# Output of a DFT surrogate for known or invented materials

SiScTaON glass (23.3 at.% Si, 8 at.% Sc, 3.5 at.% Ta, 61.3 at.% O and 3.9 at.% N) by an ML model of a learned potential → density 3.11 g/cm^3
LaSiTaON glass (20.6 at.% La, 15.5 at.% Si, 3.6 at.% Ta, 39.2 at.% O and 21.1 at.% N) by an ML model of a learned potential → density 5.44 g/cm^3
amorphous Si28Sb17Te38S17 by an ML model of a learned potential → density 4.02 g/cm^3
SiTaON glass (29.4 at.% Si, 5.2 at.% Ta, 52.3 at.% O and 13.1 at.% N) by an ML model of a learned potential → density 3.23 g/cm^3
silicon titanium aluminum oxide glass (Si0.89Ti0.06Al0.05O1.975) by an ML model of a learned potential → density 2.19 g/cm^3
Te-Ge-Si glass (31 at.% Ge and 17 at.% Si, balance Te) by an ML model of a learned potential → density 4.82 g/cm^3
Se-Ga glass (27 at.% Ga, balance Se) by an ML model of a learned potential → density 4.43 g/cm^3
amorphous Al85Si15 oxide by an ML model of a learned potential → density 2.83 g/cm^3
amorphous Ge22Se44S34 by an ML model of a learned potential → density 3.23 g/cm^3
amorphous Y56Ta29Sc15 oxide by an ML model of a learned potential → density 5.82 g/cm^3
aluminum tantalum silicon oxide glass (Ta/(Al+Ta+Si) = 0.31, Si/(Al+Ta+Si) = 0.19) by an ML model of a learned potential → density 4.37 g/cm^3
amorphous Si45Sr33Mg22 oxynitride with 36% N by an ML model of a learned potential → density 3.50 g/cm^3
amorphous Mg59Al28Ta13 oxide by an ML model of a learned potential → density 4.06 g/cm^3
amorphous Ge23Sb11Se66 by an ML model of a learned potential → density 4.28 g/cm^3
amorphous As21Ge14S36Se29 by an ML model of a learned potential → density 3.33 g/cm^3
silicon strontium lanthanum oxide glass (Sr/(Si+Sr+La) = 0.25, La/(Si+Sr+La) = 0.22) by an ML model of a learned potential → density 3.90 g/cm^3
magnesium aluminum tantalum oxide glass (Al/(Mg+Al+Ta) = 0.35, Ta/(Mg+Al+Ta) = 0.06) by an ML model of a learned potential → density 3.47 g/cm^3
silicon aluminum magnesium oxide glass (Si0.9Al0.07Mg0.03O1.935) by an ML model of a learned potential → density 2.21 g/cm^3
Se-Si-Te glass (18 at.% Si and 4 at.% Te, balance Se) by an ML model of a learned potential → density 3.63 g/cm^3
Te-As-Ge glass (27 at.% As and 12 at.% Ge, balance Te) by an ML model of a learned potential → density 5.29 g/cm^3
Se-Te-As-Ge-Si glass (25 at.% Te, 23 at.% As, 10 at.% Ge and 6 at.% Si, balance Se) by an ML model of a learned potential → density 4.43 g/cm^3
Se-Te-In-Sb glass (12 at.% Te, 8 at.% In and 5 at.% Sb, balance Se) by an ML model of a learned potential → density 4.77 g/cm^3
amorphous Al54Mg38Si4Ti4 oxide by an ML model of a learned potential → density 2.87 g/cm^3
amorphous Ge8Si7S69Te16 by an ML model of a learned potential → density 2.79 g/cm^3